Estimated by a model fitted to DFT

Compound; Method; Remark; Result
P63/mmc Ti2AlN(0001) on Pm-3m CoAl(110); ML-predicted r2SCAN+rVV10; -; work of separation (WoS) 4.8 J m-2
hexagonal BeO (101̄0) with a tetragonal GeO₂ (101) overlayer; ML-predicted r2SCAN+rVV10; -; work of separation (WoS) 1.7 J m-2
Pm-3m VIr3(110) on Pm-3m ScPt(110); ML-predicted r2SCAN+rVV10; -; work of separation (WoS) 4.3 J m-2
cubic AlSb (110) with an orthorhombic Sc₂Se₃ (001) overlayer; ML-predicted r2SCAN+rVV10; -; work of separation (WoS) 0.5 J m-2
trigonal CaCd₂As₂ (0001) with a cubic Co₂FeAl (111) overlayer; ML-predicted r2SCAN+rVV10; this method failed a lab check: work of separation; work of separation (WoS) 1.7 J m-2
CuZn (110) bonded to RhSi (110) (FeSi structure); ML-predicted r2SCAN+rVV10; this method has passed no lab check, and failed one on pairs that react; interfacial cleavage energy 2.6 J m-2
P42/mnm IrO2(110) on Pbcn FeAl3Si2(001); ML-predicted r2SCAN+rVV10; -; work of separation (WoS) 4.1 J m-2
Cu (111) bonded to Zr-ended SrZrO₃ (101) (orthorhombic perovskite structure); ML-predicted r2SCAN+rVV10; this method failed a lab check: a work of adhesion's change between two substrates; interfacial cleavage energy 1.2 J m-2
Rh (111) bonded to Li-ended LiAlO₂ (101) (γ-LiAlO2 structure); ML-predicted r2SCAN+rVV10; this method failed a lab check: a work of adhesion's change between two substrates; interfacial cleavage energy 0.8 J m-2
hexagonal NiAs (101̄1) with a tetragonal MnPd (101) overlayer; ML-predicted r2SCAN+rVV10; -; work of separation (WoS) 2.8 J m-2
Fm-3m DyH2(111) on Immm Rb2PtS2(011); ML-predicted r2SCAN+rVV10; this method failed a lab check: work of separation; work of separation (WoS) 0.5 J m-2
W (110) [Im3̄m] with a cubic ScAl₃ (110) overlayer; ML-predicted r2SCAN+rVV10; -; work of separation (WoS) 3.6 J m-2